Machine-learning estimates (not calculations).

ML-r²SCAN+rVV10 predicts that a fcc Pd(110)/bcc W(110) stack, coincidence cell 3 (remark: this method failed a lab check) has a work of separation W<sub>sep</sub> of 5.0 J m⁻².
ML-r²SCAN+rVV10 gives a tetragonal BiOCl(001)/cubic Bi<sub>2</sub>Sn<sub>2</sub>O<sub>7</sub>(110) stack (remark: this method failed a lab check) a work of separation W<sub>sep</sub> of 0.3 J m⁻².